Surrogate-model predictions

At the estimated r²SCAN+rVV10 level, Co2AlSi2(11-20) [P-3m1] covered by V3S(110) [I-42m] shows a work of separation of 3.07 J/m².

At the estimated r²SCAN+rVV10 level, Ge2ON2(100) [Cmc2_1] covered by gallium oxide (100) [C2/m] shows a work of separation of 1.06 J/m².

At the estimated r²SCAN+rVV10 level, Ru2Si(001) [Pnma] covered by silver(100) [Fm-3m] shows a work of separation of 2.41 J/m².

At the estimated r²SCAN+rVV10 level, P-421c Pd4S(001) on P-43m Cu3VS4(110) (remark: this method failed a lab check: work of separation) shows a work of separation of 1.95 J/m².

According to estimated r²SCAN+rVV10, Ti2GaN(0001) [P6_3/mmc] covered by V3Sb(111) [Pm-3n] has a work of separation of 4.09 J/m².

According to estimated r²SCAN+rVV10, P63mc CdS(10-10) on P-3m1 Nd2O2S(0001) has a work of separation of 0.91 J/m².

At the estimated r²SCAN+rVV10 level, trinickel silicide (100) [Pm-3m] covered by copper(111) [Fm-3m] shows a work of separation of 4.12 J/m².

At the estimated r²SCAN+rVV10 level, rhenium trioxide (110) covered by copper(001) (remark: this method has passed no lab check, and failed one on pairs that react) shows a work of separation of 1.06 J/m².

According to estimated r²SCAN+rVV10, discandium carbide (0001) [P-3m1] covered by lanthanum(111) [Fm-3m] has a work of separation of 1.9 J/m².

At the estimated r²SCAN+rVV10 level, Pm-3m Pd3Sn(111) on Pm-3m TmAu(110) shows a work of separation of 2.9 J/m².

According to estimated r²SCAN+rVV10, Al-terminated Nb2AlC(0001) covered by AgMg(110) (remark: this method has passed no lab check, and failed one on pairs that react) has a work of separation of 2.45 J/m².

At the estimated r²SCAN+rVV10 level, gallium phosphide (111)A [F-43m] covered by platinum diselenide (0001) [P-3m1] (remark: this method failed a lab check: work of separation) shows a work of separation of 0.63 J/m².

At the estimated r²SCAN+rVV10 level, praseodymium oxytelluride (101) [I4/mmm] covered by manganese telluride (10-10) [P6_3/mmc] shows a work of separation of 0.41 J/m².

At the estimated r²SCAN+rVV10 level, cobalt aluminide (110) [Pm-3m] covered by diplatinum silicide (112) [I4/mmm] shows a work of separation of 4.25 J/m².

At the estimated r²SCAN+rVV10 level, RbLuSe2(0001) [R-3m] covered by lanthanum oxytelluride (101) [I4/mmm] shows a work of separation of 0.82 J/m².

According to estimated r²SCAN+rVV10, ruthenium diboride (100) [Pmmn] covered by ThIr5(0001) [P6/mmm] has a work of separation of 5.21 J/m².

According to estimated r²SCAN+rVV10, Sr3P2O8(0001) [R-3m] covered by SrTiN2(001) [P4/nmm] has a work of separation of 0.71 J/m².

According to estimated r²SCAN+rVV10, lead sulfide (110) [Fm-3m] covered by platinum(100) [Fm-3m] (remark: this method failed a lab check: work of separation) has a work of separation of 1.89 J/m².

According to estimated r²SCAN+rVV10, Im-3m Mo(110) on Pnma MoGe2(100) has a work of separation of 3.95 J/m².

According to estimated r²SCAN+rVV10, SrVO3(110) covered by tungsten(110) (remark: this method has passed no lab check, and failed one on pairs that react) has a work of separation of 2.29 J/m².

At the estimated r²SCAN+rVV10 level, magnesium bromide (0001) [P-3m1] covered by potassium oxide (111) [Fm-3m] shows a work of separation of 0.19 J/m².

According to estimated r²SCAN+rVV10, nickel fluoride (110) [P4_2/mnm] covered by cobalt disilicide (111) [Fm-3m] (remark: this method failed a lab check: work of separation) has a work of separation of 1 J/m².

According to estimated r²SCAN+rVV10, P63/mcm Sc5Ge3(10-10) on Pm-3m BaSnO3(110) (remark: this method failed a lab check: work of separation) has a work of separation of 4.45 J/m².

According to estimated r²SCAN+rVV10, Ga(010) on RuO2(110) (rutile structure) (remark: this method has passed no lab check, and failed one on pairs that react) has a work of separation of 2.23 J/m².